Values estimated by a neural network for known or invented materials (not calculations)

ML-DFT-r2SCAN run on inverse weberite MnGaF5·2H2O finished: low-frequency dielectric constant = 6.6
ML-DFT-HSE06 run on TiNiCuTe (F-43m) finished: estimated E_gap = 0.00 eV
ML-r2SCAN+rVV10 run on AgTaF6 (Fm-3m), (110) surface, from the bulk band edges finished: ionization potential = 7.72 eV
ML-DFT-HSE06 run on K3SbS4 (Pnma) finished: high-frequency dielectric constant = 3.56
ML-r2SCAN+U+rVV10 run on MgMn3O7 (R-3) finished: estimated E_gap = 2.34 eV
ML-DFT-r2SCAN run on La2MgCO6 (P21/c) finished: high-frequency dielectric constant = 4.00
ML-DFT-r2SCAN run on a-SiO2 with a crystalline AuTa metal gate (remark: a learned potential made the glass) finished: work of adhesion Wad for rigid separation = 1.48 J/m²
ML-DFT-r2SCAN run on Zr on InP(110) finished: interfacial energy σ = -2.45 J/m²
ML-DFT-r2SCAN run on Li3Mn2Ga3Ge3B8 (I4/mmm) finished: electrical resistivity at 300 K = 38.4 μΩ cm
ML-DFT-r2SCAN run on a-SiO2/(Sr,Eu)Ox/a-HfO2 (Sr:Eu = 75:25 in the interlayer) (remark: a learned potential made the glass; this method failed a lab check; the HfO2 is largely crystalline) finished: threshold voltage shift = -1.008 V
ML-r2SCAN with hybrid band edges run on amorphous Ge0.6Mg0.4O1.6 on Si (remark: a learned potential made the glass; this method failed a lab check) finished: Ec(Ge0.6Mg0.4O1.6) - Ec(Si) = 0.63 eV
ML-r2SCAN+rVV10 with HSE06 band edges run on Os(0001) on a Hf-terminated SrHfO3(010) substrate finished: ΦBn = 2.73 eV
ML-r2SCAN+rVV10 with HSE06 band edges run on cubic RbCl(100)/tetragonal MnF2(100) heterointerface finished: Ev(RbCl) - Ev(MnF2) = -0.90 eV
ML-DFT-r2SCAN run on Ba6CuAu (P-31c) finished: intraband plasma frequency = 1.48 eV
ML-r2SCAN+rVV10 with HSE06 band edges run on Zn3BeTe4 (I-42m), Pm on the Zn site (remark: further charges may be stable; 4f levels left out) finished: ε(+1/0) − Ev = 1.91 eV
ML-DFT-HSE06 run on CAS2 (P21/c) finished: high-frequency dielectric constant = 2.41